Estimated by a model fitted to DFT

Calculations on a Ta5Ge3(110)/ditantalum nitride (10-10) stack with ML-predicted r2SCAN+rVV10 yield a work of separation of 4.66 J/m².
Calculations on C2/m ZnV2O6(001) on P63/mmc Na3Sb(10-10) with ML-predicted r2SCAN+rVV10 yield a work of separation of 0.88 J/m².